Estimated by a model fitted to DFT

compound	space group	system	theory	result
HfO2	Pca21	S on O's site next to Si on Hf's site	ML-hybrid DFT (HSE06)	pair binding energy for S_O⁺⁴ + Si_Hf⁰ ⇌ (S_O-Si_Hf)⁺⁴ (positive = bound) 3.05 eV
4H-SiC	P6₃mc	phosphorus-for-carbon substitution adjacent to a lithium interstitial defect (P_C–Liᵢ)	estimated hybrid DFT (HSE06)	pair binding energy for P_C⁺¹ + Liᵢ⁺¹ ⇌ (P_C-Liᵢ)⁺² (positive = bound) -0.28 eV
HfZrO₄	Pc	boron-for-hafnium substitution adjacent to a silicon-for-hafnium substitution (B_Hf–Si_Hf), ordered alloy phase	estimated hybrid DFT (HSE06)	pair binding energy for B_Hf⁻¹ + Si_Hf⁻² ⇌ (B_Hf-Si_Hf)⁻³ (positive = bound) 0.65 eV